Estimates for ideal, clean interfaces

surrogate r²SCAN+rVV10 predicts that ferroelectric orthorhombic HfO2 (100)/hexagonal MoTe2 (0001) has an ideal work of separation of 0.32 J/m^2.
surrogate r²SCAN+rVV10 predicts that tetragonal FePt (100)/cubic PbTiO3 (110) (remark: this method failed a lab check: work of separation) has an ideal work of separation of 1.75 J/m^2.
surrogate r²SCAN+rVV10 predicts that cubic ScAl3 (110)/face-centered cubic Ni (111) has an ideal work of separation of 3.56 J/m^2.
surrogate r²SCAN+rVV10 gives Pm-3m YAg(111) on Pm-3m Ba3SnO(111) an ideal work of separation of 1.58 J/m^2.
surrogate r²SCAN+rVV10 predicts that orthorhombic PtGe2 (110)/antiperovskite Ti3AlC (100) has an ideal work of separation of 2.58 J/m^2.
surrogate r²SCAN+rVV10 gives orthorhombic HfSi (001)/tetragonal BiOI (001) (remark: this method failed a lab check: work of separation) an ideal work of separation of 0.58 J/m^2.
surrogate r²SCAN+rVV10 predicts that fluorite-type NiSi2 (111)/rhombohedral NaTmS2 (0001) (remark: this method failed a lab check: work of separation) has an ideal work of separation of 0.67 J/m^2.
surrogate r²SCAN+rVV10 predicts that cubic Mo3Si (100)/cubic LaSe (100) has an ideal work of separation of 1.98 J/m^2.